Predictions of a model fitted to DFT (not calculations)

ML-r2SCAN predicts that Ba$_{2}$P$_{3}$Zn$_{5}$ [P$\bar{4}$m2] has an energy of formation of -0.6 eV per atom.
ML-r2SCAN predicts that N$_{3}$W$_{4}$(110) surface [I4/mmm] has a work function of 4.3 eV.